Surrogate-model predictions for known or invented materials (not first-principles results)

We ran ML-r2SCAN on BaPtO3 (No. 63) and found that its total (electronic + ionic) dielectric constant is 12.8.
When LiCdCoF6 (No. 163) is calculated with ML-r2SCAN+U and HSE06, the total (electronic + ionic) dielectric constant is 6.7.
We ran ML-r2SCAN on Gd3ONSe2 (No. 149) and found that its total (electronic + ionic) dielectric constant is 17.1.
We ran ML-r2SCAN and r2SCAN+rVV10 on CaBe2F6 (No. 2) and found that its total (electronic + ionic) dielectric constant is 5.11.
When Sr5La5Cr2Ga3O20 (No. 19) is calculated with ML-r2SCAN and HSE06, the total (electronic + ionic) dielectric constant is 20.1.
We ran ML-r2SCAN on Li2LaMgZr2F15 (No. 5) and found that its total (electronic + ionic) dielectric constant is 8.6.
When ZnMnCr4Se8 (F-43m) is calculated with ML-r2SCAN and HSE06, the total (electronic + ionic) dielectric constant is 11.2.
When NaSr2O(PO4) (I4/mcm) is calculated with ML-HSE06, the total (electronic + ionic) dielectric constant is 14.2.
We ran ML-r2SCAN+U, with HSE06's ε∞ on Ni6MnO8 (No. 225) and found that its total (electronic + ionic) dielectric constant is 10.3.
When Sr2ZnMoN4 (No. 121) is calculated with ML-r2SCAN, the total (electronic + ionic) dielectric constant is 16.3.
We ran ML-r2SCAN, with HSE06's ε∞ on Ho2W3O12 (No. 198) and found that its total (electronic + ionic) dielectric constant is 6.20.
We ran ML-r2SCAN and HSE06 on SrYO2(O2) (No. 8) and found that its total (electronic + ionic) dielectric constant is 9.5.
We ran ML-r2SCAN on ordered Ba1.5Ca0.5TcN3 (No. 164) and found that its total (electronic + ionic) dielectric constant is 14.9.
When K2Mg3Te4 (No. 8) is calculated with ML-r2SCAN and r2SCAN+rVV10, the total (electronic + ionic) dielectric constant is 9.0.
When NiSc2O4 (No. 74) is calculated with ML-r2SCAN+U and HSE06, the total (electronic + ionic) dielectric constant is 13.2.
When PbCe4Ti4O15 (No. 165) is calculated with ML-PBEsol, the total (electronic + ionic) dielectric constant is 79.